Neural-network predictions for possibly hypothetical materials:

Task: estimate the ML-r2SCAN meta-GGA result for Pt₅GaAu₆ in Im-3m.
Answer: bulk modulus −V(∂P/∂V) 196 GPa

Task: estimate the ML-r2SCAN+rVV10 result for Li₁₃H₁₄AgClN₂O₄S₂ in P-1.
Answer: bulk modulus −V(∂P/∂V) 30 GPa

Q: What does ML-r2SCAN meta-GGA give for ScCoRh in Cmmm?
A: The bulk modulus −V(∂P/∂V) is 151 GPa.

Task: estimate the ML-r2SCAN+rVV10 result for KCaSb in P4/nmm.
Answer: bulk modulus −V(∂P/∂V) 21 GPa

Task: estimate the ML-r2SCAN meta-GGA result for Y₃Mg₂Pd₂Ru₆ in Pmn2₁.
Answer: bulk modulus −V(∂P/∂V) 134 GPa

Q: What does ML-r2SCAN meta-GGA give for NiAu₃ in Pnma?
A: The bulk modulus −V(∂P/∂V) is 155 GPa.

Q: What does ML-r2SCAN meta-GGA give for CoMg₃ in Cmcm?
A: The bulk modulus −V(∂P/∂V) is 51 GPa.

Task: estimate the ML-r2SCAN meta-GGA result for Bi6TiSe8(PSe4)2 in C2.
Answer: bulk modulus −V(∂P/∂V) 24 GPa